| Formula | Method | Remark | Predicted Tauc gap [eV] |
|---|---|---|---|
| amorphous Al72Zr19Si9 oxide | ML-r²SCAN with HSE06's shift | a learned potential made the glass; this method failed a lab check | 5.62 |